Estimates, from a fitted model

Columns: ML-estimated atomic volume [Å³ per atom]; ML-estimated modulus of compression [GPa]; ML-estimated enthalpy of formation [eV per atom]; ML-estimated point of fusion [kelvin]
FeHg2 (space group P6/mmm), 18.5 71 0.13 815
KCa2Sr2F9 (space group R-3m), 15.5 63 -4.1 1380
C8H8Cl2B2O3, 11.5 11 -0.47 450
SrSi2.1Bi0.9, 26 51 -0.39 1203
Cs2ReI6, 42 12 -0.9 875
Rb3Nd3P4S16, 26 26 -1.3 1163
H8C2SeN4Cl2O2, 11.5 13 -0.32 389
TlI3Cu2, 32 19 -0.43 683
NaNbZnO4, 12.4 100 -2.4 1357
MgCd2Ag (space group Fm-3m), 19.3 63 -0.15 835
LiAuH6C4N2F4, 11.0 14 -0.71 439
Ag8H5F2BrN3O, 13.9 47 -0.35 718
SiAu5O3F11 (space group P2/c), 14.6 37 -1.3 631
KNiHSeO5, 12.9 42 -1.3 1013
V5Zn4O15Cl3, 14.1 56 -2.1 1079
FePb2S5, 23 35 -0.41 988
KCoF4 (space group P3121), 14.3 39 -2.5 920
H9SeSC5Cl5O2, 14.4 10 -0.34 345
EuAlPb, 28 40 -0.53 1258
Ca5In3 (space group I4/mcm), 33 32 -0.45 1117
BH4C6TeN2Li3, 13.1 16 -0.29 703
K2ZnGe2O6, 15.2 54 -2.0 1254
Sc0.06Dy0.94, 31 42 -0.05 1535
ZnCo2(AsO4)2, 12.0 100 -1.5 1384